| Crystal | Space group | Case | Functional | Remark | Transition level below conduction band (+1/0) [eV] |
|---|---|---|---|---|---|
| La3CuGeSe7 | P63 | Mg on Cu's site | ML-r²SCAN+rVV10 with HSE06 band edges | further charges may be stable | 0.0 |
| MoSe₆W₂ | P-6m2, no. 187 | H interstitial | ML-DD-RSH-CAM | further charges may be stable | 0.4 |
| BaPt2Se3 | P41212 | La on Ba's site | ML-DD-RSH-CAM | further charges may be stable | 0.1 |
| Ag2CdSnS4 | I-42m | Y on Cd's site | ML-DD-RSH-CAM | further charges may be stable | 0.0 |
| In2AsP | P-4m2 | interstitial H | ML-DD-RSH-CAM | further charges may be stable | 0.0 |
| HfLi₂O₆Te | Pnn2, no. 34 | O self-interstitial | ML-HSE06 | further charges may be stable | 3.5 |
| H₃NO₇P₂Si | P3, no. 143 | Si-on-N antisite | ML-r²SCAN with HSE06 band edges | further charges may be stable | 3.2 |
| Ga₂O₃ | C2/m, no. 12 | Co-for-Ga substitution | ML-HSE06 | further charges may be stable | 2.9 |
| CdCu₂Se₂SiTe₂ | Fmm2, no. 42 | Cr-for-Cu substitution | ML-HSE06 | further charges may be stable | 0.6 |
| Ag₄Ge₂HgTe₇ | Cc, no. 9 | Ca-for-Ag substitution | ML-r²SCAN with HSE06 band edges | further charges may be stable | 0.0 |
| Be₂P₄SiSn | I-4, no. 82 | O-for-P substitution | ML-r²SCAN with HSE06 band edges | further charges may be stable | 1.0 |
| MgHg2CdTe4 | I-42m | Al on Mg's site | ML-r²SCAN+rVV10 with HSE06 band edges | further charges may be stable | 0.0 |
| BeCu₂Se₄Si | I-4, no. 82 | F-for-Se substitution | ML-HSE06 | further charges may be stable | 1.3 |
| Ca₂CuSbSe₄ | I-42m, no. 121 | Sb-on-Ca antisite | ML-HSE06 | further charges may be stable | 0.5 |
| BeHg₃Te₄ | P-43m, no. 215 | F-for-Te substitution | ML-r²SCAN+rVV10 with HSE06 band edges | further charges may be stable | 0.3 |
| As₃Ga₂Ge | C2/m, no. 12 | S-for-As substitution | ML-HSE06 | further charges may be stable | 0.0 |
| CaO | P4/nmm | F on O's site | ML-DD-RSH-CAM | further charges may be stable | 0.4 |
| Ca2MgAs2 | Cmc21 | Ho on Ca's site | ML-r²SCAN+rVV10 with HSE06 band edges | further charges may be stable; 4f levels left out | 0.0 |
| Ga₆O₁₄Sr₅ | P2₁/c, no. 14 | Dy-for-Sr substitution | ML-HSE06 | further charges may be stable; 4f levels left out | 0.0 |
| InS₄Sb | I-4, no. 82 | missing S atom | ML-r²SCAN+rVV10 with HSE06 band edges | further charges may be stable | 1.9 |
| BeCs₂H₄ | Pnma, no. 62 | missing H atom | ML-r²SCAN with HSE06 band edges | further charges may be stable | 2.1 |
| BP | P6₃mc, no. 186 | O-for-P substitution | ML-r²SCAN with HSE06 band edges | further charges may be stable | 1.5 |
| CdHg₂MgSe₄ | I-42m, no. 121 | Sm-for-Cd substitution | ML-HSE06 | further charges may be stable; 4f levels left out | 0.0 |
| As₂Rb₃Sc | Ibam, no. 72 | Si-for-As substitution | ML-DD-RSH-CAM | further charges may be stable | 1.4 |
| INaO₄ | I4₁/a, no. 88 | F-for-O substitution | ML-HSE06 | further charges may be stable | 1.8 |
| As₄S₈Si | F-43m, no. 216 | S-on-As antisite | ML-HSE06 | further charges may be stable | 0.8 |
| F₄Sn | I4/mmm, no. 139 | Sb-for-Sn substitution | ML-r²SCAN+rVV10 with HSE06 band edges | further charges may be stable | 1.1 |
| Ag4P2S7 | C2/c | F on S's site | ML-HSE06 | further charges may be stable | 1.3 |
| BaKO₇Si₂Y | P2₁/c, no. 14 | vanadium-for-Si substitution | ML-HSE06 | further charges may be stable | 3.6 |
| CdSe | P6₃mc, no. 186 | In-for-Cd substitution | ML-DD-RSH-CAM | further charges may be stable | 0.1 |
| CuO₃V | R-3, no. 148 | H interstitial | ML-HSE06 | further charges may be stable | 0.7 |
| Hg₄IK₂O₉RbTe₂ | C2/c, no. 15 | O self-interstitial | ML-HSE06 | further charges may be stable | 2.1 |